Estimates, from a fitted model

Columns: ML-estimated band gap [eV]; ML-estimated heat of formation [eV/at.]; ML-estimated polycrystalline bulk modulus [GPa]; ML-estimated total thermal conductivity [W/(m K)]
AgMg2AlSe4: 2.87 -1.10 55 1.03
Re0.97Nb0.03SO [P-1, #2]: 1.12 -1.03 150 14.1
Cu1.11Ag0.89ZnSnSe4: 1.00 -0.45 55 1.47
HC3O3Cl: 3.49 -0.40 10 2.51
Rb2TeBr4Cl2: 2.12 -1.25 15 0.442
Cu0.385Tl0.115GePb1.75S4: 1.65 -0.49 36 0.55
Li0.5K1.5SnTeO6: 3.71 -1.80 90 2.69
Zn6Cd3Ag2S10: 2.59 -0.79 66 1.32
FeSF [P4/nmm]: 1.76 -1.44 65 4.93
Ag6TeS2: 0.49 -0.12 61 0.240
Tl2InAlSe3.99S0.01: 1.61 -0.69 27 0.460
CrNbPO7: 2.81 -2.55 70 3.70
Mg0.05Ba0.95F2: 10.27 -4.17 58 3.66
SrH4C6NClO2: 3.73 -0.61 24 1.59
In1.5Ga0.5HgSe4: 1.56 -0.57 36 0.96
Pr3Nb0.52Ta0.48O7: 3.72 -3.55 120 0.95
NaRuS4: 1.50 -0.63 36 3.89
Rb2SeI6: 1.27 -0.72 14 0.458
Ag2InP1.6As0.4S7 [C2/c, #15]: 2.28 -0.41 30 0.55
Ba4Zr3Se10 [Fmmm, #69]: 0.85 -1.91 57 0.65
CsPbBr1.48Cl1.52: 2.60 -1.55 18 0.355
As4In4SeZn: 0.67 -0.39 58 4.99
K2ZnSnSe4: 2.29 -0.98 21 0.91
Rb3Sb1.9Bi0.1Cl9 [P321]: 2.74 -1.54 14 0.419